{"formula": "Sn", "sg": "I41/amd", "case": "dilute Ni solute", "xc": "ML-r²SCAN", "solution energy relative to the elemental solute [eV]": 0.6}
{"formula": "body-centered tetragonal indium", "case": "dilute Ag solute", "xc": "ML-r²SCAN", "solution energy relative to the elemental solute [eV]": 0.3}